Estimated by a model fitted to DFT

an Imma BaAg<sub>2</sub>(011)/P2<sub>1</sub>2<sub>1</sub>2<sub>1</sub> BeO<sub>2</sub>H<sub>2</sub>(011) junction was studied in ML-predicted r²SCAN+rVV10 (remark: this method failed a lab check: work of separation), where its ideal work of separation equals 0.6 J m-2.
a Pm-3m Ti<sub>3</sub>AlN(110)/Pm-3m scandium trialuminide (110) junction was studied in ML-predicted r²SCAN+rVV10, where its ideal work of separation equals 4.51 J m-2.
Within ML-predicted r²SCAN+rVV10, a Fm-3m strontium oxide (100)/C2/c lutetium niobate (110) junction is found to have an ideal work of separation of 0.99 J m-2.
Within ML-predicted r²SCAN+rVV10, a P-42<sub>1</sub>c Pd<sub>4</sub>Se(110)/P4<sub>2</sub>/mnm molybdenum dioxide (101) junction is found to have an ideal work of separation of 2.16 J m-2.
P63/mmc Ti(10-10) on Pnma PbCl2(001) was studied in ML-predicted r²SCAN+rVV10 (remark: this method failed a lab check: work of separation), where its ideal work of separation equals 1.84 J m-2.
Within ML-predicted r²SCAN+rVV10, a P-6m2 molybdenum phosphide (0001)/I-4 Zr<sub>3</sub>Te(101) junction is found to have an ideal work of separation of 3.6 J m-2.
Within ML-predicted r²SCAN+rVV10, R-3 Mo3Te4(10-11) on P-31m Ta2N(10-10) is found to have an ideal work of separation of 2.29 J m-2.
a Pm-3m LaPb<sub>3</sub>(110)/Pnma Sr<sub>3</sub>SiO(001) junction was studied in ML-predicted r²SCAN+rVV10 (remark: this method failed a lab check: work of separation), where its ideal work of separation equals 1.35 J m-2.
Within ML-predicted r²SCAN+rVV10, a Pnma hafnium monosilicide (110)/P6<sub>3</sub>/mmc vanadium aluminum carbide (0001) junction is found to have an ideal work of separation of 3.92 J m-2.
Within ML-predicted r²SCAN+rVV10, Pd(001) on BN(110) (zinc blende structure) (remark: this method failed its lab check) is found to have an ideal work of separation of 1.85 J m-2.
Within ML-predicted r²SCAN+rVV10, a Fm-3m holmium nitride (100)/R-3m barium hexafluorogermanate (11-20) junction is found to have an ideal work of separation of 0.8 J m-2.
a Pnma antimony trisulfide (100)/P2<sub>1</sub>/m zirconium triselenide (001) junction was studied in ML-predicted r²SCAN+rVV10, where its ideal work of separation equals 0.24 J m-2.
Cu(111) on Ti-ended Ti3AlC2(0001) (312 MAX structure) was studied in ML-predicted r²SCAN+rVV10 (remark: this method has passed no lab check, and failed one on pairs that react), where its ideal work of separation equals 4.12 J m-2.
Within ML-predicted r²SCAN+rVV10, a P6<sub>3</sub>/mmc palladium monotelluride (0001)/I-42d CuBSe<sub>2</sub>(110) junction (remark: this method failed a lab check: work of separation) is found to have an ideal work of separation of 0.93 J m-2.
a P6<sub>3</sub>/mmc thallium(0001)/Pm-3m lanthanum tristannide (111) junction was studied in ML-predicted r²SCAN+rVV10, where its ideal work of separation equals 1.02 J m-2.
a Pm-3m TmIn<sub>3</sub>(110)/Fd-3m LaRh<sub>2</sub>(110) junction was studied in ML-predicted r²SCAN+rVV10, where its ideal work of separation equals 3.11 J m-2.
a Fm-3m gold(110)/Pnnm indium monosulfide (101) junction was studied in ML-predicted r²SCAN+rVV10 (remark: this method failed a lab check: work of separation), where its ideal work of separation equals 1.16 J m-2.
a P6<sub>3</sub>/mmc terbium(10-11)/Im-3m tungsten(100) junction was studied in ML-predicted r²SCAN+rVV10, where its ideal work of separation equals 4.08 J m-2.
Within ML-predicted r²SCAN+rVV10, a R-3m KYS<sub>2</sub>(10-14)/P4/nmm thorium oxytelluride (001) junction is found to have an ideal work of separation of 0.41 J m-2.
Within ML-predicted r²SCAN+rVV10, P42/mnm CoF2(101) on Pnma BeAl2O4(100) is found to have an ideal work of separation of 1.78 J m-2.
a Fm-3m aluminum(110)/P2/c lutetium tantalate (010) junction was studied in ML-predicted r²SCAN+rVV10 (remark: this method failed a lab check: work of separation), where its ideal work of separation equals 0.8 J m-2.
Within ML-predicted r²SCAN+rVV10, a Cmcm niobium monoboride (001)/P-3m1 Sb<sub>2</sub>Te(0001) junction is found to have an ideal work of separation of 1.76 J m-2.
Within ML-predicted r²SCAN+rVV10, P-3m1 MgAl2C2(10-11) on P63mc GaN(10-10) is found to have an ideal work of separation of 1.56 J m-2.
Within ML-predicted r²SCAN+rVV10, a Pm-3m HfRu(110)/P6<sub>3</sub>mc molybdenum mononitride (10-11) junction is found to have an ideal work of separation of 4.15 J m-2.